Machine-learning estimates, not calculations

{"compound": "film of praseodymium oxyiodide (001) on rubidium oxide (111)", "method": "ML-estimated r2SCAN+rVV10", "work of separation [J m⁻²]": 0.2}
{"compound": "film of cubic carbon(110) on rhodium(III) sulfide (010)", "method": "ML-estimated r2SCAN+rVV10", "work of separation [J m⁻²]": 2.88}
{"compound": "P-3m1 Ni2In3(0001) on P42/mnm TaO2(110)", "method": "ML-estimated r2SCAN+rVV10", "work of separation [J m⁻²]": 1.19}
{"compound": "film of TmIn₃(100) on Ba₂ZrO₄(001)", "method": "ML-estimated r2SCAN+rVV10", "remark": "this method failed a lab check: work of separation", "work of separation [J m⁻²]": 0.85}
{"compound": "film of YCu₅(101̄0) on Cu₂HgSiS₄(010)", "method": "ML-estimated r2SCAN+rVV10", "remark": "this method failed a lab check: work of separation", "work of separation [J m⁻²]": 1.67}
{"compound": "Fm-3m Au(100) on Pbcn MgNb2O6(100)", "method": "ML-estimated r2SCAN+rVV10", "remark": "this method failed a lab check: work of separation", "work of separation [J m⁻²]": 0.75}
{"compound": "I4/mmm WSi2(101) on P63/mmc Ti(10-10)", "method": "ML-estimated r2SCAN+rVV10", "work of separation [J m⁻²]": 4.45}
{"compound": "film of Ta₂AlC(0001) on zirconium monosulfide (001)", "method": "ML-estimated r2SCAN+rVV10", "work of separation [J m⁻²]": 2.71}
{"compound": "film of rhenium(101̄0) on zinc tin arsenide (110)", "method": "ML-estimated r2SCAN+rVV10", "remark": "this method failed a lab check: work of separation", "work of separation [J m⁻²]": 2.54}
{"compound": "film of iridium oxide (100) on yttrium orthoferrite (100)", "method": "ML-estimated r2SCAN+rVV10", "remark": "this method failed a lab check: work of separation", "work of separation [J m⁻²]": 3.08}
{"compound": "film of titanium silicon carbide (0001) on sodium selenide (111)", "method": "ML-estimated r2SCAN+rVV10", "remark": "this method failed a lab check: work of separation", "work of separation [J m⁻²]": 0.94}
{"compound": "P63mc GaN(10-10) on I4/mmm BaO2(001)", "method": "ML-estimated r2SCAN+rVV10", "work of separation [J m⁻²]": 0.76}
{"compound": "P4/n SrBr2(001) on Pm-3m CsAu(100)", "method": "ML-estimated r2SCAN+rVV10", "work of separation [J m⁻²]": 0.52}
{"compound": "film of Mo₃Ge(111) on copper(110)", "method": "ML-estimated r2SCAN+rVV10", "work of separation [J m⁻²]": 4.05}
{"compound": "film of nickel(110) on tetragonal molybdenum dioxide (100)", "method": "ML-estimated r2SCAN+rVV10", "work of separation [J m⁻²]": 1.64}
{"compound": "R-3m RbLaSe2(10-14) on P42/m PdS(001)", "method": "ML-estimated r2SCAN+rVV10", "work of separation [J m⁻²]": 0.92}
{"compound": "film of titanium aluminide (110) on germanium(110)", "method": "ML-estimated r2SCAN+rVV10", "remark": "this method failed a lab check: work of separation", "work of separation [J m⁻²]": 2.5}
{"compound": "film of CoPt(101) on hafnium dodecaboride (111)", "method": "ML-estimated r2SCAN+rVV10", "work of separation [J m⁻²]": 4.87}
{"compound": "film of Ti₂GaC(101̄0) on dinickel silicide (101)", "method": "ML-estimated r2SCAN+rVV10", "work of separation [J m⁻²]": 2.59}
{"compound": "film of cobalt(0001) on vanadium pentoxide (001) (shcherbinaite type)", "method": "ML-estimated r2SCAN+rVV10", "remark": "this method failed a lab check: a work of adhesion's change between two substrates", "work of separation [J m⁻²]": 1.35}
{"compound": "film of LuMg(100) on YAg(111)", "method": "ML-estimated r2SCAN+rVV10", "work of separation [J m⁻²]": 2.37}
{"compound": "I4/mmm Sr2ZnN2(001) on Fdd2 PtF4(010)", "method": "ML-estimated r2SCAN+rVV10", "work of separation [J m⁻²]": 3.72}
{"compound": "Ag(111) on MoSi-ended Mo3Si(001) (A15 structure)", "method": "ML-estimated r2SCAN+rVV10", "remark": "this method has passed no lab check, and failed one on pairs that react", "work of separation [J m⁻²]": 2.51}
{"compound": "film of gold(111) on magnesium titanate (0001) (ilmenite type)", "method": "ML-estimated r2SCAN+rVV10", "remark": "this method failed a lab check: a work of adhesion's change between two substrates", "work of separation [J m⁻²]": 0.76}
{"compound": "film of dinickel germanide (100) on cubic boron nitride (110)", "method": "ML-estimated r2SCAN+rVV10", "remark": "this method failed a lab check: work of separation", "work of separation [J m⁻²]": 1.33}
{"compound": "I-4 BAsO4(100) on P212121 Ag2GeO3(001)", "method": "ML-estimated r2SCAN+rVV10", "work of separation [J m⁻²]": 1.61}
{"compound": "film of Nb₅N₆(101̄0) on niobium(100)", "method": "ML-estimated r2SCAN+rVV10", "work of separation [J m⁻²]": 3.98}
{"compound": "film of silver(III) oxide (010) on boron phosphide (110)", "method": "ML-estimated r2SCAN+rVV10", "work of separation [J m⁻²]": 4.79}
{"compound": "film of nickel monoboride (010) on tetragonal lead titanate (100)", "method": "ML-estimated r2SCAN+rVV10", "remark": "this method failed a lab check: work of separation", "work of separation [J m⁻²]": 1.19}
{"compound": "film of monoclinic molybdenum dioxide (100) on LuPd(110)", "method": "ML-estimated r2SCAN+rVV10", "work of separation [J m⁻²]": 2.68}
{"compound": "film of CuMnAs(001) on SnSb₂Te₄(0001)", "method": "ML-estimated r2SCAN+rVV10", "remark": "this method failed a lab check: work of separation", "work of separation [J m⁻²]": 1.3}
{"compound": "film of tantalum dioxide (101) on LiZn(111)", "method": "ML-estimated r2SCAN+rVV10", "work of separation [J m⁻²]": 1.44}